crystal  symmetry  system  functional  remark  result
a-Si₀.₅₁Ti₀.₂₇Zn₀.₂₂OxNy (N/(N+O) = 0.5)  -  -  ML-r²SCAN+rVV10  a learned potential made the glass  Young's modulus E 138 GPa
interface between Pt₃Sn(111) and Y₂O₃(110)  -  -  ML-r²SCAN+rVV10 with HSE06 band edges  -  n-type Schottky barrier 2.93 eV
Pd₄La₅ (011̄2)  R3̄m  -  ML-r2SCAN  -  γ_surf 0.79 J/m²
CaAuInAl  Cmc2₁  -  ML-r2SCAN  -  ΔH_f -0.63 eV atom⁻¹
Ca₂RhNi₄As₃  P4̄m2  -  ML-r2SCAN  -  ħω_p 3.44 eV
Rb₂AgSbO₄  P2₁/c  -  ML-r²SCAN+rVV10  -  bulk modulus B 41.4 GPa
Rb2TeO3  P-3  -  ML-HSE06  -  static dielectric constant 7.1
a-As₈Te₉₂  -  -  ML-r²SCAN+rVV10  a learned potential made the glass  density 5.70 g cm⁻³
C38H32F2P2Si2  P-1  -  ML-r²SCAN+rVV10  -  hole effective mass m_h* 9.8 m_e
a-Zn₀.₈₁Mg₀.₁₉O  -  -  ML-r2SCAN  a learned potential made the glass  dielectric constant κ (static) 11.4
tin sesquioxide (Sn₂O₃)  R3̄  -  ML-r2SCAN  -  r2SCAN electronic dielectric constant 4.40
KHf2Ge3IO14  P-1  -  ML-r2SCAN  -  conduction-band effective mass 0.75 m_e
Cs₃Al₄Si₈Bi₃P₂  P2₁/m  -  ML-r2SCAN  -  hole effective mass m_h* 0.44 m_e
Ag(BF₄)₃  R3c  -  ML-r2SCAN  without LO-TO splitting  ω_max(Γ) 1200 cm-1
BaHfS3  Pnma  interstitial H, in the growth that favours it most  ML-r²SCAN with HSE06 band edges  further charges may be stable  formation energy for E_F in the middle of the band gap 0.74 eV
tantalum metal (Ta)  Im3̄m  titanium dissolved at low concentration  ML-r2SCAN  -  solution energy relative to the elemental solute 0.30 eV
junction between InGaSb (In content 25%) and MgSTe (Te content 37.5%) on a (001) In₀.₃₇₅Al₀.₆₂₅Sb substrate  -  -  ML-HSE06 with spin–orbit coupling  this method failed a lab check  valence band discontinuity ΔE_v (positive if higher in the first layer) 1.53 eV
junction between Ba₀.₅Sr₀.₅TiO₃ and SrZrO₃ on a (001) K₀.₅Ag₀.₅NbO₃ substrate  -  -  an ML model of a dielectric-dependent hybrid with spin–orbit coupling  this method failed a lab check  valence band discontinuity ΔE_v (positive if higher in the first layer) 0.83 eV
Ni2Se3O8  C2/c  Ni and Se on each other's sites, charge: 0  ML-r2SCAN  -  formation energy of a close antisite pair 2.88 eV
amorphous Ba41W38Si12N9 oxide  -  -  ML-r²SCAN with HSE06's shift  a learned potential made the glass; this method failed a lab check  estimated Tauc optical gap 4.69 eV
Sr2PuBr  P21/m  -  ML-HSE06  -  estimated VBM–CBM gap 0.00 eV
LaCo₆Si₆  C2/m  -  ML-r2SCAN  -  ħω_p 2.43 eV
NaMnV₂Se₆  C2  -  ML-HSE06  -  estimated VBM–CBM gap 0.11 eV
NaNO₃(101̄4) [R3̄c]/BaI₂(101) [Pnma] interface  -  -  ML-r²SCAN+rVV10  this method failed a lab check  ideal work of separation 0.32 J/m²
Tb2LuMoCl3O6  P-1  (201) surface  ML-r2SCAN  4f levels left out  E_vac − E_VBM 7.00 eV
Sc2CuZn4Si3  P-4m2  -  ML-r2SCAN  -  shear modulus of elasticity 47.4 GPa
amorphous Ba31Ge34B35  -  -  ML-r²SCAN+rVV10  a learned potential made the glass  Young's modulus E 39.7 GPa
BaHgTe₂  Pca2₁  -  ML-r²SCAN+rVV10  -  bulk modulus B 26.3 GPa
BaMgCo₂O₇  Ama2  pair of Co_Mg and Mg_Co antisite defects, charge: 0  ML-r2SCAN  -  formation energy of a close antisite pair 1.21 eV
Cs₂PtC₂(101̄0) [P3̄m1]/TbNiSb(110) [F4̄3m] interface  -  -  ML-r²SCAN+rVV10  this method failed a lab check  ideal work of separation 0.39 J/m²
Be₇C₂N₂  R3m  -  ML-r2SCAN  -  estimated VBM–CBM gap 1.73 eV
ScCrF5  Pnma  -  ML-r²SCAN+U  -  conduction-band effective mass 4.3 m_e